These calculated values have been blurred a little, so none is exact

{"compound": "monoclinic ZrO2", "system": "complex of a Ca_Zr substitution and Mg at a Zr site", "method": "approximate HSE06", "remark": "the host may rearrange around Ca_Zr–Mg_Zr(-1); the host may rearrange around Ca_Zr–Mg_Zr(-2)", "(-1/-2) level measured from the valence band maximum [eV]": 1.47}
{"compound": "o-HfO2", "space_group": "Pca21", "system": "substitutional Al on the Hf sublattice next to a Ta atom occupying a Hf site", "method": "approximate HSE06", "remark": "some electrons of Al_Hf–Ta_Hf(-4) may be the host's own; Al_Hf–Ta_Hf(-4) may not be converged; some electrons of Al_Hf–Ta_Hf(-5) may be the host's own; Al_Hf–Ta_Hf(-5) may not be converged", "-4/-5 charge-state transition energy above the VBM [eV]": 5.36}
{"compound": "HfZrO4", "space_group": "Pc", "system": "Mg on Hf's site next to N on O's site, an ordered alloy", "method": "approximate HSE06", "remark": "the host may rearrange around Mg_Hf–N_O(0)", "transition level above valence band (+2/0) [eV]": 2.3}
{"compound": "α-Al2O3", "system": "C_Al-F_O complex", "method": "approximate HSE06", "remark": "C_Al–F_O can rearrange into a lower defect", "position of the +3/+2 level above the VBM [eV]": 0.03}